Learned estimates of DFT results for possibly hypothetical materials (not first-principles results).

ML-r2SCAN+rVV10 run on melt-quenched amorphous Hf0.47Y0.29Ga0.24O1.735 (remark: a learned potential made the glass) finished: average nearest-neighbor bond length = 2.130 angstrom
ML-r2SCAN run on a-Co13Fe71Si7Zr9 (remark: a learned potential made the glass) finished: average nearest-neighbor bond length = 2.636 angstrom
ML-r2SCAN run on a-Co58Hf18Ta24 (remark: a learned potential made the glass) finished: average nearest-neighbor bond length = 2.728 angstrom
ML-r2SCAN+rVV10 run on melt-quenched amorphous Hf5Se95 (remark: a learned potential made the glass) finished: average nearest-neighbor bond length = 2.392 angstrom
ML-r2SCAN run on a-Mo27Ti73 (remark: a learned potential made the glass) finished: average nearest-neighbor bond length = 2.883 angstrom
ML-r2SCAN+rVV10 run on melt-quenched amorphous La0.38Zr0.36Al0.26OxNy (N/(N+O) = 0.5) (remark: a learned potential made the glass) finished: average nearest-neighbor bond length = 2.257 angstrom
ML-r2SCAN+rVV10 run on amorphous 71.8WO3·28.2Y2O3 (remark: a learned potential made the glass) finished: average nearest-neighbor bond length = 2.084 angstrom
ML-r2SCAN+rVV10 run on melt-quenched amorphous Ti0.63Pb0.37O1.63 (remark: a learned potential made the glass) finished: average nearest-neighbor bond length = 2.163 angstrom
ML-r2SCAN+rVV10 run on melt-quenched amorphous P0.71Si0.29O2.355 (remark: a learned potential made the glass) finished: average nearest-neighbor bond length = 1.589 angstrom
ML-r2SCAN+rVV10 run on amorphous Si77Hf23 oxide (remark: a learned potential made the glass) finished: average nearest-neighbor bond length = 1.744 angstrom
ML-r2SCAN+rVV10 run on melt-quenched amorphous Ge33S12Se55 (remark: a learned potential made the glass) finished: average nearest-neighbor bond length = 2.355 angstrom
ML-r2SCAN+rVV10 run on melt-quenched amorphous Nb0.37Ti0.34Ge0.29O2.185 (remark: a learned potential made the glass) finished: average nearest-neighbor bond length = 1.885 angstrom